Predictions of a model fitted to DFT for possibly hypothetical materials (not first-principles results)

- amorphous SiO₂/HfO₂ interface modified by an oxide layer of 75 at.% Cs and 25 at.% Sr on a cation basis: ML-r2SCAN meta-GGA (remark: a learned potential made the glass; this method failed a lab check; the HfO2 is largely crystalline) threshold voltage shift ΔV_th -2.056 V
- amorphous SiO₂/HfO₂ interface modified by an oxide layer of 50 at.% Ge and 50 at.% Mo on a cation basis: ML-r2SCAN meta-GGA (remark: a learned potential made the glass; this method failed a lab check; the HfO2 is largely crystalline) threshold voltage shift ΔV_th -0.189 V
- amorphous SiO2/HfO2 with an oxide layer of 75% Rb and 25% Nb: ML-r2SCAN meta-GGA (remark: a learned potential made the glass; this method failed a lab check; the HfO2 is largely crystalline) threshold voltage shift ΔV_th -1.645 V
- amorphous SiO₂/HfO₂ interface modified by an oxide layer of 50 at.% C and 50 at.% Rb on a cation basis: ML-r2SCAN meta-GGA (remark: a learned potential made the glass; this method failed a lab check; the HfO2 is largely crystalline) threshold voltage shift ΔV_th -1.460 V
- amorphous SiO₂/HfO₂ interface modified by an oxide layer of 75 at.% Ra and 25 at.% Hg on a cation basis: ML-r2SCAN meta-GGA (remark: a learned potential made the glass; this method failed a lab check; the HfO2 is largely crystalline) threshold voltage shift ΔV_th -1.259 V
- amorphous SiO₂/HfO₂ interface modified by an oxide layer of 50 at.% Lu and 50 at.% Nd on a cation basis: ML-r2SCAN meta-GGA (remark: a learned potential made the glass; this method failed a lab check; the HfO2 is largely crystalline) threshold voltage shift ΔV_th -0.416 V
- amorphous SiO₂/HfO₂ interface modified by an oxide layer of 75 at.% Gd and 25 at.% Ba on a cation basis: ML-r2SCAN meta-GGA (remark: a learned potential made the glass; this method failed a lab check; the HfO2 is largely crystalline) threshold voltage shift ΔV_th -0.748 V
- amorphous SiO₂/HfO₂ interface modified by an oxide layer of 75 at.% Y and 25 at.% Mo on a cation basis: ML-r2SCAN meta-GGA (remark: a learned potential made the glass; this method failed a lab check; the HfO2 is largely crystalline) threshold voltage shift ΔV_th -0.318 V
- amorphous SiO₂/HfO₂ interface modified by an oxide layer of 75 at.% Sn and 25 at.% Eu on a cation basis: ML-r2SCAN meta-GGA (remark: a learned potential made the glass; this method failed a lab check; the HfO2 is largely crystalline) threshold voltage shift ΔV_th -0.118 V
- amorphous SiO2/HfO2 with an oxide layer of 50% Tl and 50% Lu, at 10.9×10¹⁴ cations/cm²: ML-r2SCAN meta-GGA (remark: a learned potential made the glass; this method failed a lab check; the HfO2 is largely crystalline) threshold voltage shift ΔV_th -0.745 V
- amorphous SiO₂/HfO₂ interface modified by an oxide layer of 75 at.% Y and 25 at.% Ag on a cation basis: ML-r2SCAN meta-GGA (remark: a learned potential made the glass; this method failed a lab check; the HfO2 is largely crystalline) threshold voltage shift ΔV_th -0.705 V
- amorphous SiO₂/HfO₂ interface modified by an oxide layer of 75 at.% Pm and 25 at.% Eu on a cation basis: ML-r2SCAN meta-GGA (remark: a learned potential made the glass; this method failed a lab check; the HfO2 is largely crystalline) threshold voltage shift ΔV_th -0.519 V
- amorphous SiO₂/HfO₂ interface modified by an oxide layer of 50 at.% B and 50 at.% Ca on a cation basis: ML-r2SCAN meta-GGA (remark: a learned potential made the glass; this method failed a lab check; the HfO2 is largely crystalline) threshold voltage shift ΔV_th -0.605 V
- amorphous SiO₂/HfO₂ interface modified by an oxide layer of 75 at.% Pr and 25 at.% Tc on a cation basis: ML-r2SCAN meta-GGA (remark: a learned potential made the glass; this method failed a lab check; the HfO2 is largely crystalline) threshold voltage shift ΔV_th -0.493 V
- amorphous SiO2/HfO2 with an oxide layer of 75% Ta and 25% Sr: ML-r2SCAN meta-GGA (remark: a learned potential made the glass; this method failed a lab check; the HfO2 is largely crystalline) threshold voltage shift ΔV_th -0.440 V
- amorphous SiO₂/HfO₂ interface modified by an oxide layer of 75 at.% Gd and 25 at.% Te on a cation basis: ML-r2SCAN meta-GGA (remark: a learned potential made the glass; this method failed a lab check; the HfO2 is largely crystalline) threshold voltage shift ΔV_th -0.466 V
- amorphous SiO₂/HfO₂ interface modified by an oxide layer of 75 at.% Ti and 25 at.% Yb on a cation basis: ML-r2SCAN meta-GGA (remark: a learned potential made the glass; this method failed a lab check; the HfO2 is largely crystalline) threshold voltage shift ΔV_th -0.066 V
- amorphous SiO2/HfO2 with an oxide layer of 75% Cs and 25% Cr: ML-r2SCAN meta-GGA (remark: a learned potential made the glass; this method failed a lab check; the HfO2 is largely crystalline) threshold voltage shift ΔV_th -1.701 V
- amorphous SiO₂/HfO₂ interface modified by an oxide layer of 75 at.% Sm and 25 at.% Ga on a cation basis: ML-r2SCAN meta-GGA (remark: a learned potential made the glass; this method failed a lab check; the HfO2 is largely crystalline) threshold voltage shift ΔV_th -0.390 V
- amorphous SiO₂/HfO₂ interface modified by an oxide layer of 75 at.% Ta and 25 at.% Po on a cation basis: ML-r2SCAN meta-GGA (remark: a learned potential made the glass; this method failed a lab check; the HfO2 is largely crystalline) threshold voltage shift ΔV_th -0.675 V
- amorphous SiO₂/HfO₂ stack with an oxide layer whose cations are 50% dysprosium and 50% ytterbium at a combined areal density of 3.6×10¹⁴ cm⁻²: ML-r2SCAN meta-GGA (remark: a learned potential made the glass; this method failed a lab check; the HfO2 is largely crystalline) threshold voltage shift ΔV_th -0.339 V
- amorphous SiO₂/HfO₂ interface modified by an oxide layer of 75 at.% Li and 25 at.% C on a cation basis: ML-r2SCAN meta-GGA (remark: a learned potential made the glass; this method failed a lab check; the HfO2 is largely crystalline) threshold voltage shift ΔV_th -0.913 V
- amorphous SiO2/HfO2 with an oxide layer of 75% Ho and 25% Ba: ML-r2SCAN meta-GGA (remark: a learned potential made the glass; this method failed a lab check; the HfO2 is largely crystalline) threshold voltage shift ΔV_th -0.663 V
- amorphous SiO₂/HfO₂ interface modified by an oxide layer of 75 at.% B and 25 at.% W on a cation basis: ML-r2SCAN meta-GGA (remark: a learned potential made the glass; this method failed a lab check; the HfO2 is largely crystalline) threshold voltage shift ΔV_th -0.197 V